{"compound": "orthorhombic LiZnInS3", "space_group": "#20", "method": "ML-r2SCAN+rVV10", "bulk modulus B_0 [GPa]": 52}
{"compound": "RuSb on Si(001), with segregated Pt", "method": "ML-r2SCAN with HSE06 band edges", "remark": "this method failed a lab check", "n-SBH [eV]": 0.65}
{"compound": "rhombohedral Zr3C", "space_group": "#166", "method": "ML-r2SCAN", "shear elastic modulus [GPa]": 47.3}
{"compound": "trigonal GeIrSbO6(0001)", "space_group": "#149", "system": "from the bulk band edges", "method": "ML-HSE06", "ionization potential [eV]": 6.63}
{"compound": "triclinic C11H8O4(111)", "space_group": "#2", "method": "ML-r2SCAN", "surface energy [J m⁻²]": 0.11}
{"compound": "P4/mmm TiAlN2(001) [rock salt (100)] on Pnma Ru4Si3(001)", "method": "ML-r2SCAN+rVV10", "remark": "this method failed a lab check", "work of interfacial separation [J m⁻²]": 3.02}
{"compound": "interface of GaAs0.4375Sb0.5625 with Cd0.8125Mg0.1875S0.875Te0.125 on InP(001)", "method": "ML-HSE06+SOC", "remark": "this method failed a lab check", "valence band offset (GaAs0.4375Sb0.5625 relative to Cd0.8125Mg0.1875S0.875Te0.125) [eV]": 1.52}
{"compound": "I4/mmm In(101) on Pnma Sr2Si(001)", "method": "ML-r2SCAN+rVV10", "remark": "this method failed a lab check", "work of interfacial separation [J m⁻²]": 1.21}